# Neural-network predictions for materials that may not exist (not calculations)

[ML-hybrid DFT (HSE06)] C₁₂H₁₇OP (P2₁), Co incorporated on the H sublattice (remark: further charges may be stable): ε(-/0) − Ev = 3.84 eV
[ML-r²SCAN+rVV10] MgInS₂ (magnesium indium sulfide) (P2₁): estimated electronic band gap = 1.22 eV
[ML-DFT (r2SCAN)] BaSi₇N₁₀ (P1): static dielectric constant ε0 = 11.2
[ML-r²SCAN+U+rVV10] CdMn₃Cl₈ (cadmium manganese chloride) (R3̄m), at 300 K: kL (no isotope scattering) = 2.56 W/(m·K)
[ML-r²SCAN+rVV10] FeWReO8 (P3m1): average electron effective mass = 5.6 mₑ
[ML-hybrid DFT (HSE06)] Fe₃ScO₆ (iron scandium oxide) (R3): estimated electronic band gap = 3.37 eV
[ML-r²SCAN, quasi-harmonic to first order] Ca2Mg4Ti3O12 (P63/mcm): r²SCAN orientation-averaged coefficient of linear thermal expansion at 300 K = 6.8 10⁻⁶/K
[ML-r²SCAN+D3] amorphous Ge15Te66Se19 (remark: a learned potential made the glass): per-atom formation energy = 0.04 eV atom⁻¹
[ML-r²SCAN+rVV10 with HSE06 band edges] single-layer HfS₂/Co (0001) (remark: this method failed a lab check): n-type barrier height = 0.30 eV
[ML-r²SCAN+rVV10] melt-quenched amorphous Ge–Sb–Te–Se (14 at.% Ge, 30 at.% Sb, 23 at.% Te and 33 at.% Se) (remark: a learned potential made the glass): mass per unit volume = 5.34 g/cm^3
[ML-r²SCAN+rVV10 with HSE06 band edges] Fddd TiSi2(001) on I41/amd ZrSiO4(100) (remark: this method failed a lab check): n-type barrier height = 1.55 eV
[ML-hybrid DFT (HSE06)] Sn(AuO3)2·H2O (C2/c), Te on O's site (remark: further charges may be stable): ε(-/0) − Ev = 2.33 eV